Machine-learning estimates, not calculations

- bulk 2H-WSe2, Fe on W's site next to La on W's site: ML-predicted HSE06 (remark: shallow levels aren't counted) -1/-2 thermodynamic level (from VBM) 1 eV
- cassiterite (SnO2), Nb on the Sn site paired with a Cu atom at an interstitial site: ML-predicted HSE06 (remark: shallow levels aren't counted) (+3/+2) level measured from the valence band maximum 1.11 eV
- monoclinic ZrO2, complex of W substituting for Zr and H at an interstitial site at nearest-neighbour separation: ML-predicted HSE06 (remark: shallow levels aren't counted) ε(+3/+2) − E_V 2.82 eV
- 4H-SiC, nearest-neighbour configuration of interstitial Be and the O_i defect: ML-estimated HSE06 (remark: shallow levels aren't counted) location of ε(0/-2) above the valence band edge 3.11 eV
- hexagonal La2O3 [P-3m1], Nb_La-Nb_La pair: ML-estimated HSE06 (remark: shallow levels aren't counted) energy of the +1/0 transition above the valence band top 3.9 eV
- monoclinic HfO2 [P21/c], Cu interstitial paired with a K atom at an interstitial site: estimated HSE06 (remark: shallow levels aren't counted) +3/+2 level relative to the VBM 2.14 eV
- hexagonal GaN, I on the N sublattice as a nearest neighbour of a single N vacancy: ML-HSE06 (remark: shallow levels aren't counted) transition level above valence band (+3/+2) 1.94 eV
- wurtzite ZnO, 1NN complex of Mo occupying one Zn site with a vacancy left by a missing O atom: ML-predicted HSE06 (remark: shallow levels aren't counted) ε(+1/0) − E_V 2.23 eV
- α-Al2O3, first-neighbour pair formed by C occupying one Al site and interstitial Na: ML-HSE06 (remark: shallow levels aren't counted) ε(+3/+2) referenced to the valence band edge 0.17 eV
- h-BN [P63/mmc], B_N-Ca_B complex: ML-estimated HSE06 (remark: shallow levels aren't counted) energy of the +1/0 transition above the valence band top 2.15 eV
- rutile GeO2, complex of substitutional Sc on the Ge site and the Zr_Ge substitutional defect at nearest-neighbour separation: ML-estimated HSE06 (remark: shallow levels aren't counted) +1/0 thermodynamic level (from VBM) 0.2 eV
- rock-salt MgO, Be interstitial paired with Ga substituting for Mg at nearest-neighbour distance: surrogate HSE06 (remark: shallow levels aren't counted) E(+1/-1) − E_VBM 6.01 eV
- silicon, Bi on Si's site next to Pd on Si's site: surrogate HSE06 (remark: shallow levels aren't counted) 0/-1 level relative to the VBM 0.88 eV
- anatase TiO2, nearest-neighbor pair of a Li_i interstitial and a vacant titanium site: surrogate HSE06 (remark: shallow levels aren't counted) +1/-3 charge-state transition energy above the VBM 1.71 eV
- Hf0.5Zr0.5O2 in hafnia's polar orthorhombic form, with Hf and Zr in alternate (001) planes, As replacing an O atom next to Ti in place of one Hf atom: surrogate HSE06 (remark: shallow levels aren't counted) +3/+1 level relative to the VBM 2.39 eV
- C [Fd-3m], Mg_C-Cl_i complex: ML-estimated HSE06 (remark: shallow levels aren't counted) E(0/-1) − E_VBM 2.66 eV